{"compound": "tetragonal Al2SiS", "space_group": "I-42d", "system": "aluminum on the sulfur site (AlS)", "method": "ML-r²SCAN+rVV10 with HSE06 band edges", "remark": "further charges may be stable", "transition level above valence band (+1/0) [eV]": 0.71}
{"compound": "monoclinic CeZnLa2O6", "space_group": "C2/m", "system": "palladium at the zinc position (PdZn)", "method": "ML-HSE06", "remark": "further charges may be stable", "transition level above valence band (+1/0) [eV]": 2.14}
{"compound": "monazite neodymium vanadate", "system": "vanadium on the neodymium site", "method": "ML-r²SCAN with HSE06 band edges", "remark": "further charges may be stable; 4f levels left out", "transition level above valence band (+1/0) [eV]": 2.51}
{"compound": "hexagonal AlN (aluminum nitride)", "space_group": "P6_3mc", "system": "calcium at the aluminum position (CaAl)", "method": "ML-HSE06", "remark": "further charges may be stable", "transition level above valence band (+1/0) [eV]": 0.35}